Neural-network predictions for materials that may not exist:

With ML-HSE, we obtain for B<sub>2</sub>O<sub>4</sub>Pb [Ama2] an electronic permittivity of 3.86.
With ML-r²SCAN, we obtain for Au<sub>6</sub>Cu<sub>9</sub>La<sub>25</sub> [P-3] a formation energy of -0.31 eV per atom.
With ML-r²SCAN+rVV10, we obtain for 2L-CrAsBr (remark: this method failed a lab check) a work of separation of 0.284 J/m².
Calculations on a-Fe<sub>60</sub>Ga<sub>33</sub>B<sub>7</sub> with ML-r²SCAN (remark: a learned potential made the glass; the modulus is about 15% above a fully relaxed glass's) yield a Young's modulus of 118 GPa.
Calculations on PdCoO<sub>2</sub>(01-12)/SrTe(100) with ML-r²SCAN+rVV10 with HSE06 band edges (remark: this method failed a lab check) yield an electron barrier of 1.40 eV.
With ML-r²SCAN+rVV10 with HSE06 band edges, we obtain for an In(101) coating on LaInO<sub>3</sub>(100) an electron barrier of 1.23 eV.
Calculations on a WGe<sub>2</sub> contact to Ga<sub>2</sub>AsSb(110) with ML-r²SCAN yield an interface energy of 1.11 J/m².
Calculations on ScSnZr<sub>2</sub> [Cmcm] with ML-r²SCAN yield a plasma frequency of 2.24 eV.
Calculations on F<sub>6</sub>ReTl [C2/m] with ML-r²SCAN0 yield a predicted band gap of 3.23 eV.
Calculations on the (20-21) surface of Hf4AsC3 [P63/mmc] with ML-r²SCAN+rVV10 yield a surface energy of 2.49 J/m².
With ML-r²SCAN, we obtain for Sc<sub>8</sub>C<sub>5</sub>H<sub>3</sub> [P-4m2] a plasma frequency of 2.09 eV.
Calculations on the (10-1) surface of HgCdO2 [C2/m] with ML-r²SCAN+rVV10 yield a surface energy of 0.60 J/m².